According to ML-r2SCAN+rVV10, triclinic C<sub>14</sub>H<sub>14</sub>CdCl<sub>2</sub>N<sub>2</sub>O<sub>4</sub> [P-1] has an elastic tensor component C<sub>33</sub> of 31 GPa. According to ML-DFT (r2SCAN), Mg2IrZn3 [R-3m] has an E-modulus of 157 GPa. According to ML-r2SCAN+rVV10, monoclinic MoTa<sub>2</sub>Se<sub>6</sub> [Cm] has a J<sub>s</sub> of 0.015 T. At the ML-DFT (r2SCAN) level, LiFeGe5 [Amm2] shows an E<sub>coh</sub> of 3.58 eV atom⁻¹. At the ML-r2SCAN+rVV10 level, tetragonal GaZnSe [I4/mmm] shows a mean atomic volume of 21.4 Å3/atom. According to ML-r2SCAN+rVV10, LaMnSb [P3m1] has a solar absorptance α<sub>s</sub> (opaque) of 56.3 %. According to ML-r2SCAN+U, orthorhombic Mn<sub>2</sub>Zn<sub>4</sub>Rb<sub>2</sub>Si<sub>4</sub>O<sub>15</sub> [Imm2] (T = 300 K) has a four-phonon share of heat-carrying phonon scattering in per cent of 24.8. According to ML-DFT (r2SCAN), Sr2Ga3Fe3 [Fm-3m] has a T<sub>D</sub> derived from the average phonon frequency of 272 K. At the ML-r2SCAN+U+rVV10 shifted to the HSE06 gap level, Ni2IF3 [P-3m1] shows a η<sub>max</sub> of an ideal 0.5 μm thick solar cell (direct transitions only) of 0.8 %. At the ML-r2SCAN+rVV10 shifted to the HSE06 gap level, AgH2RhC3F12 [Pm] shows a linear absorption coefficient (direct transitions, 589 nm) of 0.0 per μm. According to ML-r2SCAN+rVV10 and r2SCAN, orthorhombic CdK<sub>2</sub>I<sub>2</sub>F<sub>2</sub> [Pmm2] has a maximum IR mode intensity of 273 km/mol. At the ML-r2SCAN+rVV10 with HSE06 band edges level, P4/nmm LaOBr(001) on Fm-3m ZrO2(110) shows a conduction band offset E<sub>c</sub>(film) − E<sub>c</sub>(substrate) of -1.65 eV. At the ML-r2SCAN+rVV10 level, tetragonal SnCrS<sub>4</sub> [I4/mmm] shows a predicted electronic band gap E<sub>g</sub> with SOC included of 0.01 eV. At the ML-r2SCAN shifted to the HSE06 gap level, rhombohedral In<sub>2</sub>CsS<sub>3</sub>I [R-3m] shows a n<sub>o</sub>(589 nm) of 2.40. At the ML-DFT (r2SCAN) level, hexagonal SnHf<sub>2</sub>P [P6<sub>3</sub>/mmc] shows a max. plasma freq. of 4.91 eV. According to ML-r2SCAN+rVV10, trigonal MgI<sub>2</sub>(0001)/monoclinic HfSe<sub>3</sub>(101), lattice match 3 has an interfacial dipole of -0.16 eV. According to ML-r2SCAN shifted to the HSE06 gap, monoclinic SrSe<sub>3</sub>O<sub>10</sub> [P2<sub>1</sub>/c] has an index of refraction n for 589 nm light of 1.76. According to ML-DFT (r2SCAN), triclinic AuPS<sub>4</sub> [P-1] has a frequency ω of the strongest infrared-active mode of 528 cm-1. At the ML-r2SCAN+rVV10 with HSE06 band edges level, a cubic CoSi<sub>2</sub>(110) contact on hexagonal SrIn<sub>2</sub>P<sub>2</sub>(0001) (remark: this method failed a lab check) shows a hole injection barrier of 0.08 eV. According to ML-DFT (r2SCAN), Mg2Se3O8 [C2/c] has a phonon contribution to the Helmholtz free energy (T = 298 K) of 42 meV/atom. At the ML-hybrid DFT (HSE06) level, monoclinic NiSr<sub>4</sub>O<sub>5</sub> [C2/m] shows a predicted minimum direct energy gap of 3.93 eV. According to ML-DFT (r2SCAN), triclinic OSi<sub>3</sub> [P1] has a mean atomic volume of 17.4 Å3/atom. At the ML-DFT (r2SCAN) level, hexagonal Cu<sub>6</sub>Sr<sub>2</sub>P<sub>3</sub> [P-62m] shows a reflectance at a wavelength of 450 nm of 40.9 %. At the ML-r2SCAN+rVV10 shifted to the HSE06 gap level, cubic OsAg<sub>2</sub>Br<sub>6</sub> [P-43m] shows a η<sub>max</sub> of an ideal 0.5 μm thick solar cell (direct transitions only) of 27.1 %.